Machine-learning estimates for materials that may not exist (not calculations):

Calculations on MoO12Sc3Tb3 (No. 42) with ML-HSEsol yield a D_calc of 6.41 g/cc.